Machine-learning estimates, not calculations

surrogate r²SCAN+rVV10 predicts that PrPt₂ (110) (Fd3̄m) grown on Y₃TaO₇ (100) (C222₁) (remark: this method failed a lab check: work of separation) has a work of separation per unit area of 2.21 J/m2. surrogate r²SCAN+rVV10 predicts that Hf₃AlN (010) (Cmcm) grown on FeRh (100) (Pm3̄m) has a work of separation per unit area of 4.18 J/m2.